## MgLaYTe4 in I-4, #82
ML-r2SCAN+rVV10 results
remark: without LO-TO splitting
highest Γ-point phonon frequency: 225 cm⁻¹

## Mn4SiO10 in P42/m, #84
ML-r2SCAN+U results
remark: without LO-TO splitting
highest Γ-point phonon frequency: 828 cm⁻¹

## Al2TiO5 (dialuminium titanium pentaoxide) in Pnma, #62
ML-r2SCANh results
remark: without LO-TO splitting
highest Γ-point phonon frequency: 970 cm⁻¹

## Ca3CdO4 in P4/nmm, #129
ML-r2SCAN meta-GGA results
remark: without LO-TO splitting
highest Γ-point phonon frequency: 491 cm⁻¹

## C12H19NOZn in P-1, #2
ML-r2SCAN+rVV10 results
remark: without LO-TO splitting
highest Γ-point phonon frequency: 3191 cm⁻¹

## Ba6Ti4ZnB2O21 in P21/c, #14
ML-r2SCAN+rVV10 results
remark: without LO-TO splitting
highest Γ-point phonon frequency: 1355 cm⁻¹

## PtGe2S in P-31m, #162
ML-r2SCAN+rVV10 results
remark: without LO-TO splitting
highest Γ-point phonon frequency: 323 cm⁻¹

## MnFeAl3 in Cmcm, #63
ML-r2SCAN meta-GGA results
remark: without LO-TO splitting
highest Γ-point phonon frequency: 395 cm⁻¹

## La6SbMoS12 in P21/c, #14
ML-r2SCAN+rVV10 results
remark: without LO-TO splitting
highest Γ-point phonon frequency: 347 cm⁻¹

## Tb2CBr2 in R-3m, #166
ML-r2SCAN+rVV10 results
remark: without LO-TO splitting
highest Γ-point phonon frequency: 520 cm⁻¹

## TiGe7O16 in P2/m, #10
ML-r2SCAN meta-GGA results
remark: without LO-TO splitting
highest Γ-point phonon frequency: 849 cm⁻¹

## Cs3Co2F9 in C2/c, #15
ML-r2SCAN+U results
remark: without LO-TO splitting
highest Γ-point phonon frequency: 570 cm⁻¹